| Compound | Space group | System | Theory | Remark | Result |
|---|---|---|---|---|---|
| LaAl0.25Sc0.75O3–Ba0.5Pb0.5Zr0.5Ge0.5O3 heterointerface on NaTa0.25Nb0.75O3(001) | - | - | an ML model of a dielectric-dependent hybrid+SOC | this method failed a lab check | electron barrier from the first layer into the second -1.60 eV |
| CsRbZrSnTe4 | P2/c | - | ML-r2SCAN | - | electronic permittivity by r2SCAN 9.9 |
| MgZnTeS | P3m1 | - | ML-r2SCAN | - | electronic permittivity by r2SCAN 5.51 |
| NaCaCoF6 | P321 | - | ML-HSE06 | - | electronic permittivity 2.12 |
| AlAsSb (Sb content 50%)–ZnSeTe (Te content 50%) heterointerface on GaP(001) | - | - | ML-HSE06+SOC | this method failed a lab check | electron barrier from the first layer into the second 0.46 eV |
| NaInAl2Te4 | I422 | - | ML-r2SCAN | - | shear modulus 14.3 GPa |
| Sb (antimony) | R-3m | Zr in dilute solid solution | ML-r²SCAN+rVV10 | - | heat of solution from its element 0.27 eV |
| V3Ga16Fe3Si5 | Ima2 | - | ML-r2SCAN | - | plasma frequency 1.63 eV |